Estimated by a model fitted to DFT

When Be(0001) deposited on MoO₂(100) is calculated with ML-estimated r2SCAN+rVV10 (remark: this method has passed no lab check, and failed one on pairs that react), the work of interfacial separation per unit area is 1.99 J m⁻².

When the hexagonal Ti(0001)/tetragonal VNi₃(112) interface is calculated with ML-estimated r2SCAN+rVV10, the interface separation energy is 5.18 J m⁻².

We ran ML-estimated r2SCAN+rVV10 on P42/mnm IrO2(100) on Fm-3m Au(111) and found that its interface separation energy is 1.39 J m⁻².

We ran ML-estimated r2SCAN+rVV10 on the tetragonal Ba₂Nb₅O₉(001)/hexagonal Os(101̄0) interface and found that its interface separation energy is 2.61 J m⁻².

We ran ML-estimated r2SCAN+rVV10 on the tetragonal MnAl(201)/orthorhombic Na₂PtO₂(010) interface (remark: this method failed a lab check: work of separation) and found that its interface separation energy is 1.35 J m⁻².

When the orthorhombic Ni₂Si(100)/orthorhombic Zn₂PN₃(100) interface is calculated with ML-estimated r2SCAN+rVV10 (remark: this method failed a lab check: work of separation), the interface separation energy is 1.99 J m⁻².

We ran ML-estimated r2SCAN+rVV10 on Ta(110) deposited on TaN-terminated tungsten carbide-type TaN(101̄1) (remark: this method has passed no lab check, and failed one on pairs that react) and found that its work of interfacial separation per unit area is 5.02 J m⁻².

When RuAl(110) deposited on Y₂Si₂O₇(111) is calculated with ML-estimated r2SCAN+rVV10 (remark: this method failed a lab check: a work of adhesion's change between two substrates), the work of interfacial separation per unit area is 1.02 J m⁻².

When Rh(001) on HfN(110) (rock salt structure) is calculated with ML-estimated r2SCAN+rVV10 (remark: this method has passed no lab check, and failed one on pairs that react), the work of interfacial separation per unit area is 5.04 J m⁻².

When Fm-3m Au(111) on Fm-3m BaF2(111) is calculated with ML-estimated r2SCAN+rVV10 (remark: this method failed a lab check: work of separation), the interface separation energy is 0.47 J m⁻².

We ran ML-estimated r2SCAN+rVV10 on I4/m Nb5Te4(100) on Pm-3m NdCd(110) and found that its interface separation energy is 1.09 J m⁻².

We ran ML-estimated r2SCAN+rVV10 on the orthorhombic Cu₂CdGeS₄(010)/orthorhombic CsCuO(010) interface and found that its interface separation energy is 0.4 J m⁻².